Estimated by a model fitted to DFT

We ran ML-predicted r2SCAN+rVV10 on cubic potassium selenide (110) with a hexagonal osmium (10-10) overlayer (remark: this method failed a lab check: work of separation) and found that its W_sep is 1.17 J m⁻². When tetragonal Hf₂Ge (211) with a hexagonal titanium diboride (0001) overlayer is calculated with ML-predicted r2SCAN+rVV10, the W_sep is 4.94 J m⁻². We ran ML-predicted r2SCAN+rVV10 on trigonal silicon ditelluride (10-10) with a hexagonal yttrium diboride (10-10) overlayer and found that its W_sep is 2.79 J m⁻². When cubic YMg (110) with an orthorhombic zirconium digermanide (010) overlayer is calculated with ML-predicted r2SCAN+rVV10, the W_sep is 2.89 J m⁻². When trigonal silica (01-11) with a cubic trivanadium silicide (110) overlayer is calculated with ML-predicted r2SCAN+rVV10 (remark: this method failed a lab check: work of separation), the W_sep is 2.8 J m⁻². When Pm-3m HfRu(100) on Im-3m W(100) is calculated with ML-predicted r2SCAN+rVV10, the W_sep is 7.64 J m⁻². We ran ML-predicted r2SCAN+rVV10 on Cu(111) on VB(111) (CrB structure) (remark: this method has passed no lab check, and failed one on pairs that react) and found that its W_sep is 3.66 J m⁻². When hexagonal cadmium sulfide (11-20) with a rhombohedral antimony (0001) overlayer is calculated with ML-predicted r2SCAN+rVV10 (remark: this method failed a lab check: work of separation), the W_sep is 0.29 J m⁻². When rhombohedral KLaTe₂ (10-14) with a cubic copper (100) overlayer is calculated with ML-predicted r2SCAN+rVV10 (remark: this method failed a lab check: work of separation), the W_sep is 1.01 J m⁻². We ran ML-predicted r2SCAN+rVV10 on tetragonal Mo₅Ge₃ (110) with a cubic MgCu₂ (110) overlayer and found that its W_sep is 3.27 J m⁻². When cubic zinc sulfide (100) with a cubic platinum (111) overlayer is calculated with ML-predicted r2SCAN+rVV10 (remark: this method failed a lab check: work of separation), the W_sep is 2.26 J m⁻². We ran ML-predicted r2SCAN+rVV10 on Fm-3m Ir(100) on Pnnm CaCl2(010) (remark: this method failed a lab check: work of separation) and found that its W_sep is 0.9 J m⁻². When I41/a SrAu2O4(110) on Pnma BaBr2(101) is calculated with ML-predicted r2SCAN+rVV10, the W_sep is 0.94 J m⁻². We ran ML-predicted r2SCAN+rVV10 on monoclinic alumina (100) with an orthorhombic zirconium digermanide (021) overlayer (remark: this method failed a lab check: work of separation) and found that its W_sep is 0.34 J m⁻². When I4/mcm CuAl2(110) on P63/mmc C(0001) is calculated with ML-predicted r2SCAN+rVV10, the W_sep is 0.4 J m⁻². We ran ML-predicted r2SCAN+rVV10 on hexagonal ZrNi₃ (0001) with a cubic copper (110) overlayer and found that its W_sep is 3.47 J m⁻².